| crystal | space group | case | method | result |
|---|---|---|---|---|
| MnNi₃Al intermetallic | P2₁/c, #14 | (102) slab | ML-r²SCAN | work function 4.58 eV |
| WO₃(010) covered by CuZn(110) | - | - | ML-r2SCAN+rVV10 with HSE06 band edges | electron barrier 0.02 eV |